Rough figures, taken from calculations and perturbed at random.

Using approximate DFT-HSE06, we find that the energy of the substitutional solute deep inside the Si region, relative to the primary interface site for GaP on Si(001) with B incorporated on Si sites at the interface (sheet concentration of 1.69×10¹⁴ atoms/cm²) is about 0.25 eV.
The entry for Zn_Ga or Zn_In at the In₀.₅Ga₀.₅As/InP(001) interface (sheet concentration of 1.43×10¹⁴ atoms/cm²) records the approximate DFT-HSE06 dopant energy on the Ga lattice site in the second In₀.₅Ga₀.₅As atomic layer from the interface, relative to the primary interface site as 0.0 eV.
Using approximate DFT-HSE06, we find that the E(Si site, bulk Si₀.₇₅Ge₀.₂₅) − E(main interface site) for Pb substituting for Ge or Si at the Si/Si₀.₇₅Ge₀.₂₅(001) interface (sheet concentration of 1.66×10¹⁴ atoms/cm²) (remark: the alloy is an ordered stand-in) is 0.06 eV.
Within approximate DFT-HSE06, the energy of the substitutional solute deep inside the Si region, relative to the primary interface site for substitutional Bi on Ge or Si sites at the Si₀.₇₅Ge₀.₂₅/Si(001) interface (sheet concentration of 1.69×10¹⁴ atoms/cm²) (remark: the alloy is an ordered stand-in) comes to about 0.07 eV.
[approximate DFT-r2SCAN] The E(Al site, bulk Al₀.₂₅Ga₀.₇₅As) − E(main interface site) for In_Al or In_Ga at the Al₀.₂₅Ga₀.₇₅As/GaAs(001) interface (sheet concentration of 1.56×10¹⁴ atoms/cm²) is 0.0 eV.
